ML-r²SCAN+U predicts that CrCsRb2F6 (space group #225) has a ΔE to next CB (same spin) of 0.05 eV.

ML-r²SCAN+rVV10 with HSE06 band edges predicts that I-42d AgAlS2(103) on Cmcm CaPtO3(110) has a conduction band offset of AgAlS2 with respect to CaPtO3 of 0.10 eV.

ML-r²SCAN+rVV10 shifted to the HSE06 gap gives AgHgSeO2F2 (space group I4cm) a refractive index at 589 nm of 2.11.

ML-r2SCAN meta-GGA predicts that Co3C5 (space group #164) has a magnitude of the spin polarisation of the Fermi-level density of states of 3.1 %.

ML-r2SCAN meta-GGA predicts that WYN3 (space group #161) has a c-axis hole effective mass of 1.56 mₑ.

ML-r2SCAN meta-GGA gives Mg7Zr2Co8Ru4 (space group C2/m) a net magnetic moment μ of 0.562 μ_B/atom.

ML-HSE06+D3 predicts that CdCuNaSiTe4 (space group #82) has a net magnetic moment μ of 0.000 μ_B/atom.

ML-r²SCAN+U+rVV10 predicts that RbMn4Cl9 (space group I41/a) has a universal anisotropy index A^U of 0.33.

ML-r²SCAN+rVV10 predicts that Ni2Y7S2 (space group #44) has a 33 component of the elastic stiffness tensor in Voigt notation of 107 GPa.

ML-r²SCAN and HSE06 predicts that Hf7TeO16 (space group #5) has a RI of 2.12.

ML-r2SCAN meta-GGA gives IrYb2PO6 (space group #87) a N(EF) including spin-orbit coupling of 1.35 per eV per atom.

ML-r2SCAN meta-GGA gives AlNa5Y6 (space group #65) a reflectance (λ = 550 nm) of 53.7 %.